These calculated values have been blurred a little, so none is exact

When Ga_{Si}–Al_{Si} in elemental silicon (Si) is calculated with approximate HSE06 hybrid DFT, the binding energy E_b for Al_{Si}⁻ + Ga_{Si}⁻ + 2 h⁺ ⇌ (Al_{Si}–Ga_{Si})⁰ (> 0 is attractive) is 0.88 eV.
When a vacancy of In next to a vacancy of P in zinc-blende InP (space group F-43m) is calculated with approximate HSE06 hybrid DFT, the charge-state transition level (0/2-) referenced to the VBM is 1.29 eV.
When N on O's site next to S on O's site in beta-Ga2O3 (space group C2/m) is calculated with approximate HSE06 hybrid DFT (remark: N_O–S_O(+5) may not be converged; the host may rearrange around N_O–S_O(+5); S_O(+4) may not be converged; the host may rearrange around S_O(+4)), the binding energy E_b for N_{O}⁺ + S_{O}⁴⁺ ⇌ (N_{O}–S_{O})⁵⁺ (> 0 is attractive) is 0.76 eV.
We ran approximate HSE06 hybrid DFT on Sn_{In}–F_{O} in indium gallium zinc oxide (InGaZnO₄) (space group P2/m, no. 10) (an ordered alloy) and found that its binding energy E_b for Fermi level in the middle of the gap (> 0 is attractive) is -0.6 eV.